Within ML-r2SCAN+U, Co2(OH)3Cl in C2/m, #12 is found to have a hole mass of 5.9 m_e. Li4BaBi2 in R-3m, #166 was studied in ML-r2SCAN+rVV10, where its hole mass equals 0.38 m_e. Within ML-r2SCAN+rVV10, AgPdSbSe3 in P212121, #19 is found to have a hole mass of 1.04 m_e. SrCaAl4Se8 in P422, #89 (carriers: holes) was studied in ML-HSE06 with spin-orbit coupling where it matters, averaged at 300 K, over all directions, where its mean hole mass in HSE06 equals 1.00 mₑ. Within ML-HSE06 with spin-orbit coupling where it matters, averaged at 300 K, over all directions, RbScHf2Se6 in P-31m, #162 is found to have a mean hole mass in HSE06 of 0.49 mₑ. K2NpO2(Hf2O4)(NO4)·3H2O in P-1, #2 was studied in ML-r2SCAN+U, where its hole mass equals 11.4 m_e. Within an ML model of a calculation of effective masses (r2SCAN on HSE06's structure, without spin-orbit coupling), Na6Nb4O13 in P21 is found to have a mean hole mass of 7.2 mₑ. Rb2AgH2Cl8 in P21/c was studied in ML-DFT (r2SCAN), where its hole mass equals 8.4 m_e. Within ML-r2SCAN+U+rVV10, Mn2InFe6Br22 in P42/mcm, #132 is found to have a hole mass of 9.6 m_e. Within ML-r2SCAN+rVV10, Sr2ZnBiP in P21/m is found to have a hole mass of 0.195 m_e. C5H4RhNSe in C2/c, #15 was studied in ML-r2SCAN+rVV10, where its hole mass equals 3.05 m_e. Within ML-r2SCAN+rVV10, YScBr6 in C2, #5 is found to have a hole mass of 1.54 m_e. Within ML-DFT (r2SCAN), LiN·F2S in Cmcm is found to have a hole mass of 1.65 m_e. BeCaAsI in R3m, #160 was studied in ML-r2SCAN+rVV10, where its hole mass equals 0.71 m_e. C11H10ClNO2Cr in P-1, #2 was studied in ML-r2SCAN+rVV10, where its hole mass equals 29.1 m_e. BaIF in Pc, #7 was studied in ML-r2SCAN+rVV10, where its hole mass equals 1.99 m_e.